Estimated by a model fitted to DFT

Crystal; Space group; System; Method; Remark; Result
wurtzite AlN; P63mc; O on N's site next to Te on N's site; ML-estimated HSE06; shallow levels aren't counted; E(+2/+3) - E_VBM 0.14 eV
ZrHfO₄; Pc; (Li_Hf–W_Hf) defect complex, an ordered alloy; ML-HSE06; shallow levels aren't counted; E(+2/+3) - E_VBM 0.3 eV
ZrSiO₄; I4₁/amd; (Mg_Si–Nb_Zr) defect complex; ML-estimated HSE06; shallow levels aren't counted; E(-3/-2) - E_VBM 6.35 eV
AlAs; -; (Be_Al–P_Al) defect complex; estimated HSE06; shallow levels aren't counted; E(0/+1) - E_VBM 1.43 eV